Learned estimates of DFT results

| formula | symmetry | system | theory | remark | result |
|---|---|---|---|---|---|
| LaSn3 on Cd2SeTe(001) | - | - | ML-r²SCAN | - | interfacial energy σ -0.54 J/m² |
| zinc(0001)/1L tin disulfide contact | - | - | ML-r2SCAN+rVV10 | - | unrelaxed work of separation W$_{sep}$ 0.52 J/m² |
| MgCdZn2Te4 | I-42m | Al on Zn's site | ML-HSE06 | further charges may be stable | trap level E$_{t}$ − E$_{v}$ (+/0) 2.26 eV |
| Ca5 O13 V3 | P6$_{3}$/m | - | ML-r2SCAN+U | - | electron effective mass m* 15.3 m_e |
| Mg1 O4 Sr1 | C2/m | - | ML-HSE06, on the structure from r2SCAN | - | optical dielectric constant ε$_{∞}$ calculated with HSE06 2.76 |
| glassy germanium-arsenic (62 at.% Ge and 38 at.% As) | - | - | ML-r²SCAN | a learned potential made the glass | ε(0) 21.9 |
| Bi1 Ir1 Se1 | P2$_{1}$/c | (100) face | ML-r²SCAN | - | ionization potential (IP) 4.82 eV |
| Mn1 Ni2 O6 Sb1 | I$\bar{4}$2d | - | ML-r2SCAN+U | - | effective hole mass 3.7 m_e |
| As3 Au4 S16 Sb1 | P$\bar{1}$ | paired As-on-S and S-on-As antisites, charge: 0 | ML-r2SCAN+rVV10 | - | energy required to interchange two atoms on nearby lattice sites 1.65 eV |
| CH$_{4}$ZnF$_{3}$ | P$\bar{4}$m2 | (110) face | ML-r2SCAN+rVV10 | - | ionization potential (IP) 7.85 eV |
| GaP$_{0.1875}$As$_{0.8125}$/Zn$_{0.8125}$Hg$_{0.1875}$S interface, strained to GaAs (001) | - | - | ML-HSE06 + spin-orbit coupling | this method failed a lab check | valence band offset ΔE$_{v}$ (positive if lower in the second layer) 1.09 eV |
| antimony(0001) on zabuyelite-structured lithium carbonate (001) | - | - | ML-r2SCAN+rVV10 | this method failed a lab check | interface separation energy 0.21 J/m² |
| Ag2 Bi2 La1 | Cmcm | (001) face | an ML model of the study of adsorption in HSE06 (starting from r2SCAN's structures) | - | E$_{ads}$(H) from HSE06 -0.08 eV |
| iridium (Ir) | Fm$\bar{3}$m | dilute Cu impurity | ML-r²SCAN | - | solution energy referenced to the solute's elemental chemical potential 0.48 eV |
| Ga6 In1 Nb1 Sb8 | P2$_{1}$ | - | ML-r²SCAN | without LO-TO splitting | ω$_{max}$(Γ) 250 cm^-1 |
| ZrSnTe4 | Cmc21 | - | ML-r²SCAN | - | r2SCAN-calculated ε$_{inf}$ 13.0 |
| palladium silicide contact on β-Ga$_{2}$O$_{3}$(010) | - | - | ML-r2SCAN with HSE06 band edges | this method failed a lab check | φ$_{Bn}$ 0.67 eV |
| Ag1 As1 Li2 O4 | I$\bar{4}$2m | (110) face, from the bulk band edges | ML-r²SCAN | - | ionization potential (IP) 5.95 eV |
| Ag1 Ge7 La1 Se10 | P1 | - | ML-r2SCAN+rVV10 | - | ΔH$_{f}$ -0.45 eV atom⁻¹ |
| CoGd3O6 | R3 | temperature: 300 | ML-r²SCAN | - | κ$_{L}$ (avg., isotopically pure, 300 K, r2SCAN-BTE) 6.2 W/m·K |
| magnesium telluride (MgTe) | Cmcm | vacant Te site (Vac$_{\mathrm{Te}}$) | ML-r2SCAN+rVV10 with HSE06 band edges | further charges may be stable | acceptor ionization energy (0/-) 2.36 eV |
| monolayer α-In2Se3 (octahedral In down) on Pd(100) | - | - | ML-r2SCAN+rVV10 with HSE06 band edges | this method failed a lab check | φ$_{Bn}$ -0.15 eV |
| rhenium(0001) on indium oxide (11$\bar{2}$0) (corundum type) | - | - | ML-r2SCAN+rVV10 with HSE06 band edges | - | φ$_{Bn}$ -0.51 eV |
| Ag2 Al1 Cs1 Hf1 O9 Si2 | P$\bar{1}$ | 300 K | ML-r²SCAN | - | lattice thermal conductivity without isotope scattering 1.37 W/m·K |
| F3 H4 N1 Pb1 | R3c | - | ML-r2SCAN+U | - | ΔH$_{f}$ -1.51 eV atom⁻¹ |
| SrSn0.25Ti0.75O3/KTaO3 on AgSbO3(001) | - | - | an ML model of a dielectric-dependent hybrid + spin-orbit coupling | this method failed a lab check | valence band offset ΔE$_{v}$ (positive if lower in the second layer) 0.25 eV |
| lithium(110) on spinel-structured magnesium gallate (001) | - | - | ML-r2SCAN+rVV10 | this method failed a lab check | interface separation energy 1.25 J/m² |
| As2 O7 V1 Zn1 | P2$_{1}$/c | - | ML-r2SCAN+U | - | effective hole mass 12.0 m_e |
| As1 Ga1 Se1 | Pnna | carriers: electrons | ML-HSE06 with spin-orbit coupling where it matters, over all directions | - | electron effective mass m* 0.35 m_e |
| Rb2Co(H2V2O7)2·2H2O | P-1 | - | ML-r2SCAN+U and HSE06 | - | static dielectric constant ε$_{0}$ 6.9 |
| Ba2 N3 V1 | Cmcm | - | ML-HSE06 | - | electronic dielectric constant 6.41 |
| glassy Sn$_{29.4}$Y$_{10.7}$La$_{2.6}$O$_{14.9}$N$_{42.5}$ | - | - | ML-r²SCAN | a learned potential made the glass | ε(0) 20.5 |